Estimates, from a fitted model

Columns: ML-estimated static dielectric constant ε_s; ML-estimated volume per atom [Å³ per atom]; ML-estimated modulus of elasticity [GPa]
KNbI₆, 9.6 40.8 14.2
Mg3(EuO3)2 (Pnnm), 14.6 12.11 197
RbLi₂GaO₃, 8.9 12.96 87
Ca5Nb2As2O15 (P-3m1), 13.4 13.69 118
Rb₂BrCl, 4.78 38.1 18.2
Ba2GdNbTeO8, 28.3 15.75 114
Pr₂Ti₀.₀₅Mn₀.₉₅BaO₆, 22.7 14.05 150
Ca₃P₄, 14.2 22.6 90
SrPt₀.₆₃Ti₀.₃₇O₃, 30.9 12.23 167
Ca₄PrGa₃O₁₀ (Cm), 13.3 13.89 124
Ag₂CCl₂O₃, 7.9 17.13 18.3
Nd₂Pb₅O₁₃ (P1̄), 17.8 14.27 124
PbSn₀.₂Ti₀.₈O₃, 195 13.03 109
HoPO₃, 10.0 13.13 118
Dy2Se3, 18.2 25.4 83
Al₂NiS₄, 9.5 18.37 76
SrZrSi3O9, 8.0 13.52 151
Ba2InNb0.94Ta0.06La0.036O6.054, 30.1 14.30 207
ZnHg₃N₂O, 15.2 17.13 62
Al₀.₇In₀.₃N, 9.9 11.74 253
Bi₁₁.₃Fe₀.₇TiO₂₀, 40.6 15.52 81
B₆Mg₄O₁₃ (I4̄3m), 6.3 8.98 236
Rb₃Nb₂H₃O₈, 8.3 15.79 36.2
InZrTaO₆, 26.7 12.06 236
Sc₂PtCaO₆, 16.8 11.41 200
SrSn₀.₆₅Ti₀.₃₅O₃, 30.6 12.72 231
IrCO₄, 9.1 10.69 142
LiTaZnO₄, 14.8 11.07 151
Ba₂ZnSn₂O₇, 14.3 14.63 137
CsMgF₃, 7.2 16.58 65
Zn₂La₂O₅ (C2/c), 25.6 13.62 145
Y₂S₅Ge, 13.3 21.8 79